# ML estimates for known or invented materials

Formula & Space group & System & Method & Result \\
\hline
tetragonal Y₂Pd₃Ga₄Sn & P-4m2, tetragonal & - & ML-r²SCAN & cohesive energy Ec including the spin-orbit interaction 4.21 eV/atom \\
Sr3Rh4Y4 & I-43m & - & ML-r²SCAN & Pugh's ratio B/G 2.89 \\
V2W5Mo5 & C2/m & - & ML-r²SCAN & luminous transmittance T_lum for a 10 nm thin film 16.5 % \\
Cu3VTe4 & P-43m & (111) surface, from the bulk band edges & ML-r2SCAN+rVV10 & E_vac − E_CBM 4.29 eV \\
Y4InBi3 & Pmm2 & - & ML-r²SCAN & elastic modulus 83 GPa \\
orthorhombic Mn₅O₄F & Pma2, orthorhombic & - & ML-r²SCAN & ferromagnetic stabilization energy relative to the lowest competing magnetic order -157 meV per magnetic atom \\
hexagonal Hf₄ZnC₂Ga & P-6m2, hexagonal & - & ML-r²SCAN & interband ε2 at 1.25 eV 24.1 \\
rhombohedral Zr₈Ta₄Ni₃As & R3m, rhombohedral & - & ML-r²SCAN & stiffness coefficient c13 100 GPa \\